Machine-learning estimates, not calculations

Formula & Symmetry & Case & Method & Remark & Result \\
\hline
α-Al2O3 & R-3c & substitutional Ga on the Al site as a nearest neighbour of substitutional As on the O site & ML-HSE06 & shallow levels aren't counted & +2/+1 thermodynamic level (from VBM) 1.86 eV \\
HfO2 & - & interstitial B atom [+1], polar orthorhombic & ML-predicted HSE06 & - & migration barrier 1.25 eV \\
Si-I & - & C interstitial defect complexed with a vanadium interstitial defect & ML-DFT-HSE06 & - & binding energy (energy released on pairing) for Fermi energy at the valence band edge 1.32 eV \\
quartz-type GeO2 & - & Mg-on-Ge substitution next to a single As atom replacing O & surrogate HSE06 & - & binding energy at E_F = the host's own trapped hole's level 5.01 eV \\
4H-SiC & - & Si on C's site next to W on Si's site & surrogate HSE06 & - & pair binding energy for a Fermi level at mid-gap 0.93 eV \\
HfZrO4 & Pc & I_O-Ti_Hf pair, an ordered alloy & surrogate HSE06 & - & neutral complex dissociation energy 2.35 eV \\
bixbyite In2O3 & - & Fe on interstitial sites, q = +4 & surrogate HSE06 & - & kinetic barrier to long-range diffusion 1.17 eV \\
m-ZrO2 & - & first-neighbour pair formed by the Zr monovacancy and C occupying one O site & estimated HSE06 & - & pair binding energy for a Fermi level at the conduction band's bottom -1.48 eV \\
wurtzite ZnO & - & one Sn atom in place of a host Zn atom adjacent to Zn at an interstitial site & ML-predicted HSE06 & shallow levels aren't counted & CBM-referenced depth of ε(+4/+2) 1.08 eV \\
zircon-type HfSiO4 & - & substitutional Cd on the Hf site adjacent to Y on the Si sublattice & ML-HSE06 & - & binding energy (positive if they attract) (Cd_Hf(0) + Y_Si(+1) → Cd_Hf–Y_Si(+1)) 1.19 eV \\
WC-type TaN & - & N-site Ni with an adjacent N vacancy & surrogate r2SCAN & - & activation energy for migration 4.8 eV \\
bixbyite Sc2O3 & - & Zr occupying one Sc site adjacent to an interstitial Ni atom & ML-predicted HSE06 & - & binding energy associated with Zr_Sc(+1) + Ni_i(+1) → Zr_Sc–Ni_i(+2) -0.24 eV \\
wurtzite GaN & P63mc & C on the Ga sublattice adjacent to one Li atom in an interstitial position & ML-predicted HSE06 & - & binding energy evaluated at the conduction band's bottom 0.95 eV \\
bulk 2H-MoS2 & - & P in interstitial configuration in charge state -1 & ML-HSE06 & - & migration enthalpy 0.99 eV \\
romarchite (SnO) & - & Ti-on-Sn substitution next to an extra Fe atom between lattice sites & estimated HSE06 & shallow levels aren't counted & transition level above valence band (+2/+1) 0.53 eV \\
2H-WS2 & P63/mmc & nearest-neighbor pair of substitutional K on the W sublattice and an Al_W substitution & ML-HSE06 & - & energy lowering upon pairing, Al_W(-2) + K_W(-1) → Al_W–K_W(-3) 0.64 eV \\
diamond & - & O_C-Co_i complex & ML-predicted HSE06 & shallow levels aren't counted & E(+1/0) − E_VBM 2.12 eV \\
β-Si3N4 & P63/m & As at a site normally held by Si in the first coordination shell of O occupying one N site & estimated HSE06 & - & fixed-charge binding energy (q = +2) -1.1 eV \\
h-boron nitride & - & complex formed by a vanadium interstitial defect and an antimony dopant on a boron site & estimated HSE06 & - & binding energy Eb (positive if bound) for EF at midgap 1.86 eV \\
α-quartz SiO2 & - & O vacancy and the F_i defect on neighbouring sites & ML-estimated HSE06 & - & charge-conserving binding energy for v_O(+2) + F_i(-1) → v_O–F_i(+1) 4.79 eV \\